Task: estimate the ML-r²SCAN result for Lu4Mg4CdO11 (P-1) (remark: without LO-TO splitting).
Answer: highest Γ-point phonon frequency 618 cm-1

Q: What does ML-r²SCAN+rVV10 with HSE06 band edges give for cubic InAs(100) with a rhombohedral Ge4As2Te7(0001) overlayer, coincidence cell 3?
A: The valence band discontinuity ΔE_v (positive if higher in Ge4As2Te7) is 0.08 eV.

Q: What does ML-r²SCAN+rVV10 give for WC-type ZrTe(11-20) deposited on hexagonal BN(0001) (remark: this method failed a lab check)?
A: The work of separation W_sep is 0.33 J/m2.

Q: What does ML-r²SCAN+rVV10 give for Cl6Mg2O6Pb4Sr3 (P1)?
A: The electron effective mass m* is 0.84 m_e.

Task: estimate the ML-r²SCAN with HSE06 band edges result for Sn replacing Bi in Bi2ClErO4 (P4/mmm) (optimal growth conditions for forming the defect) (remark: further charges may be stable).
Answer: E_form (E_F at midgap) 1.13 eV

Q: What does ML-r²SCAN+rVV10 with HSE06 band edges give for orthorhombic Si2N2O(110) with a ferroelectric orthorhombic ZrO2(100) overlayer?
A: The valence band discontinuity ΔE_v (positive if higher in ZrO2) is -1.21 eV.

Task: estimate the ML-r²SCAN result for Cu2SrZn3 (P6/mmm).
Answer: ΔH_f -0.17 eV atom⁻¹

Task: estimate the ML-r²SCAN+rVV10 result for Be15Mg15S32Tl2 (P-4) (remark: without LO-TO splitting).
Answer: highest Γ-point phonon frequency 585 cm-1

Q: What does ML-HSE06 + SOC give for the Si0.25Ge0.65625Sn0.09375–Ge1−xSnx (x = 0.0625) heterointerface on Ge(001) (remark: this method failed a lab check)?
A: The conduction band discontinuity ΔE_c (positive if higher in Ge0.9375Sn0.0625) is -0.09 eV.

Q: What does ML-r²SCAN give for TaNi2Ga on 6H-SiC(0001)?
A: The interfacial energy is 1.69 J/m2.

Q: What does ML-r²SCAN give for melt-quenched amorphous Ta23.3Zn4.4Al3.8O68.5 (remark: a learned potential made the glass)?
A: The static k value is 16.6.

Task: estimate the ML-r²SCAN+rVV10 with HSE06 band edges result for RuAl(110) on Cu2O(111) (cuprite structure).
Answer: n-type SBH 0.99 eV

Q: What does ML-r²SCAN give for a-FeNiMo (atomic ratio Fe:Ni:Mo = 80:14:6) (remark: a learned potential made the glass)?
A: The ΔE_f is 0.15 eV atom⁻¹.

Task: estimate the ML-r²SCAN+rVV10, without spin-orbit coupling, over all directions result for RuGeO4 (I-4).
Answer: electron effective mass m* 4.3 m_e

Q: What does ML-r²SCAN+rVV10 give for BeLu4MgN10Y4 (Amm2)?
A: The ΔH_f is -1.72 eV atom⁻¹.

Q: What does ML-HSE06+D3 give for CsI5Rb4 (R-3m)?
A: The estimated bandgap is 4.90 eV.